Machine-learning estimates, not calculations

compound & symmetry & system & theory & remark & result \\
\hline
beta-Ga2O3 & - & (C_O + Ge_Ga) complex & ML-HSE06 & shallow levels aren't counted & E(0/−1) - E_VBM 3.26 eV \\
3C-CSi & - & (Ga_C + N_C) complex & ML-predicted HSE06 & shallow levels aren't counted & E(+2/+1) - E_VBM 0.23 eV \\
monoclinic HfO2 & P21/c & (Cu_Hf + S_O) complex & ML-HSE06 & shallow levels aren't counted & E(−1/−2) - E_VBM 3.04 eV \\
c-BN & - & (Fe_B + Na_i) complex & ML-predicted HSE06 & shallow levels aren't counted & E(0/−1) - E_VBM 5.67 eV \\
AlN & - & (C_Al + Te_N) complex & surrogate HSE06 & shallow levels aren't counted & E(+2/+1) - E_VBM 3.18 eV \\
low quartz (O2Si) & - & (C_Si + Sb_Si) complex & ML-estimated HSE06 & shallow levels aren't counted & E(+1/−1) - E_VBM 4.32 eV \\
anatase O2Ti & - & (Be_i + Mn_i) complex & ML-predicted HSE06 & shallow levels aren't counted & E(+5/+4) - E_VBM 1.85 eV \\
alpha-Al2O3 & R-3c & (C_O + Li_i) complex & ML-estimated HSE06 & shallow levels aren't counted & E(+1/0) - E_VBM 3.1 eV \\
baddeleyite (O2Zr) & - & (Li_Zr + V_O) complex & surrogate HSE06 & shallow levels aren't counted & E(+1/−1) - E_VBM 1.36 eV \\
2H-WSe2 & P63/mmc & In on W's site next to N on Se's site & ML-HSE06 & shallow levels aren't counted & E(0/−1) - E_VBM 0.29 eV \\
HfSiO4 & I41/amd & Al on Hf's site next to Ge on Si's site & ML-predicted HSE06 & shallow levels aren't counted & E(0/−1) - E_VBM 0.89 eV \\
GaN & - & (As_N + O_i) complex & surrogate HSE06 & shallow levels aren't counted & E(+3/+2) - E_VBM 0.1 eV \\